Formula; Space group; System; Method; Work function φ [eV]
Co2CuGa; Fm-3m; (111) surface; ML-r2SCAN meta-GGA; 4.46
Zr5B6(100); #65; -; ML-r2SCAN meta-GGA; 3.51
CuIrSr2(11-20); #160; -; ML-r2SCAN meta-GGA; 2.68
Ru6Sc2BC(211); #225; -; ML-r2SCAN meta-GGA; 4.19
W5ZrC5(101); #12; -; ML-r2SCAN meta-GGA; 3.98
Sn3Au3Rb(001); #59; -; ML-r2SCAN meta-GGA; 3.19
TlHgMg2(221); #123; -; ML-r2SCAN+rVV10; 3.87
RuAc2N3(013); #71; -; ML-r2SCAN meta-GGA; 2.96
YB4; P63/mmc; (10-10) surface; ML-r2SCAN meta-GGA; 3.46
CuPd3Sc2(10-12); #164; -; ML-r2SCAN meta-GGA; 3.80
Ta12Mn3Cr4Ir2Pt17; I-4m2; (332) surface; ML-r2SCAN meta-GGA; 4.62
PdBaSb(21-30); #187; -; ML-r2SCAN+rVV10; 3.46
IrGd5Te4(001); #87; -; ML-r2SCAN+rVV10; 3.23
Bi5Ba8S(132); #82; -; ML-r2SCAN+rVV10; 3.00
Ta2Ti(011); #11; -; ML-r2SCAN+rVV10; 3.84
Ir2RuO6; P-43m; (211) surface; ML-r2SCAN meta-GGA; 5.58